Approximate values from a learned model for known or invented materials:

Calculations on amorphous La67Si19Al14 oxide with ML-r2SCAN (remark: a learned potential made the glass) yield a formation energy per atom (ΔE$_f$) of -3.47 eV/atom.
With ML-r²SCAN+D3, we obtain for amorphous Ge$_{13}$Bi$_9$S$_{78}$ (remark: a learned potential made the glass) a formation energy per atom (ΔE$_f$) of -0.12 eV/atom.
With ML-r2SCAN, we obtain for amorphous Mg51La33Si16 oxide (remark: a learned potential made the glass) a formation energy per atom (ΔE$_f$) of -3.18 eV/atom.
With ML-r2SCAN, we obtain for amorphous Ta42Al29La21Si8 oxide (remark: a learned potential made the glass) a formation energy per atom (ΔE$_f$) of -3.20 eV/atom.
Calculations on amorphous La$_{0.56}$Si$_{0.44}$O$_{1.008}$N$_{0.474}$ with ML-r2SCAN (remark: a learned potential made the glass) yield a formation energy per atom (ΔE$_f$) of -2.74 eV/atom.
Calculations on amorphous 74.6SiO$_2$–18.3Al$_2$O$_3$–7.1TiO$_2$ (mol%) with ML-r2SCAN (remark: a learned potential made the glass) yield a formation energy per atom (ΔE$_f$) of -2.97 eV/atom.
With ML-r²SCAN+D3, we obtain for amorphous Ge24S51Te25 (remark: a learned potential made the glass) a formation energy per atom (ΔE$_f$) of -0.15 eV/atom.
With ML-r2SCAN, we obtain for amorphous 77.3MgO–22.7Al$_2$O$_3$ (mol%) (remark: a learned potential made the glass) a formation energy per atom (ΔE$_f$) of -2.91 eV/atom.